Estimates, from a fitted model

For each compound: ML-estimated fundamental gap [electron volts]; ML-estimated enthalpy of formation [eV per atom]
Ag₆PIS₅ = 1.98 -0.24
ScAsSe4 = 1.28 -0.79
HgI1.4F0.6 = 2.57 -0.69
K₀.₀₁Rb₀.₉₉Te₃InO₈ = 3.90 -1.4
Cs₂Zn₃S₄ = 3.98 -1.2
Gd₀.₉₈Eu₀.₀₁Tb₀.₀₁Al₀.₂₅Fe₀.₇₅O₃ [No. 62] = 2.37 -3.0
ZnTmGaSe4 [I-4] = 2.34 -1.2
NaGdSe2 = 3.02 -1.9
Cs₂VAgSe₄ = 1.41 -0.9
KGd(SeO₃)₂ = 4.85 -2.0
Nd₃AlO₆ = 5.47 -3.7
Pb4SeBr5.7O0.3 = 2.51 -0.9
Ca₂Sm₀.₀₁Sb₁.₉₉S₅ = 1.86 -1.2
PrZnO₃ = 3.49 -2.7
BaSeS4 = 2.38 -0.9
BaI1.84F0.16 [P-3m1] = 5.25 -2.3